an ML model of a learned potential predicts that amorphous GeSiSe (atomic ratio Ge:Si:Se = 17:8:75) has a ρ of 3.70 g/cm3.
an ML model of a learned potential predicts that amorphous GeSiAsTe (atomic ratio Ge:Si:As:Te = 19:15:4:62) has a ρ of 4.81 g/cm3.
an ML model of a learned potential predicts that amorphous Ge35Si9Te56 has a ρ of 5.08 g/cm3.
an ML model of a learned potential predicts that amorphous SiAsSbS (atomic ratio Si:As:Sb:S = 5:5:9:81) has a ρ of 2.49 g/cm3.
an ML model of a learned potential predicts that amorphous SbTeS (atomic ratio Sb:Te:S = 6:16:78) has a ρ of 3.09 g/cm3.
an ML model of a learned potential predicts that amorphous Si59Al35Sr6 oxynitride with 35% N has a ρ of 2.87 g/cm3.
an ML model of a learned potential predicts that amorphous Si70La30 oxynitride with 18% N has a ρ of 3.81 g/cm3.
an ML model of a learned potential predicts that amorphous Ta–Si–La–O (17.9 at.% Ta, 7.5 at.% Si, 6 at.% La and 68.7 at.% O) has a ρ of 5.94 g/cm3.
an ML model of a learned potential gives amorphous SiAsSeS (atomic ratio Si:As:Se:S = 9:39:13:39) a ρ of 3.10 g/cm3.
an ML model of a learned potential predicts that amorphous Ge–Al–Ta–O–N (32.8 at.% Ge, 1.8 at.% Al, 1.1 at.% Ta, 50.8 at.% O and 13.5 at.% N) has a ρ of 3.76 g/cm3.
an ML model of a learned potential gives amorphous Si–Mg–O–N (33.8 at.% Si, 2.2 at.% Mg, 52.5 at.% O and 11.5 at.% N) a ρ of 2.43 g/cm3.
an ML model of a learned potential predicts that amorphous La35Si33Ta32 oxynitride with 34% N has a ρ of 6.04 g/cm3.
an ML model of a learned potential gives amorphous GeAsTeSe (atomic ratio Ge:As:Te:Se = 13:45:28:14) a ρ of 4.85 g/cm3.
an ML model of a learned potential gives amorphous Si–La–O–N (32.7 at.% Si, 5.3 at.% La, 39 at.% O and 22.9 at.% N) a ρ of 3.25 g/cm3.
an ML model of a learned potential predicts that amorphous Si–Ta–Y–O–N (31.9 at.% Si, 2.5 at.% Ta, 1.4 at.% Y, 48.1 at.% O and 16 at.% N) has a ρ of 3.00 g/cm3.
an ML model of a learned potential gives amorphous Si–Sc–Ta–O (27.6 at.% Si, 5.5 at.% Sc, 1 at.% Ta and 65.9 at.% O) a ρ of 2.50 g/cm3.